Approximate values from a learned model for real and hypothetical materials:

In0.25Ga0.75As0.6875Sb0.3125/Al0.5Ga0.5As0.3125Sb0.6875 on GaAs(001) | ML-HSE06 + SOC (remark: this method failed a lab check) | valence band lineup (In0.25Ga0.75As0.6875Sb0.3125 measured from Al0.5Ga0.5As0.3125Sb0.6875): -0.07 eV
InGaP (In content 50%)–AlAs heterointerface (substrate: GaAs0.125Sb0.875(001)) | ML-HSE06 + SOC (remark: this method failed a lab check) | valence band lineup (In0.5Ga0.5P measured from AlAs): 0.14 eV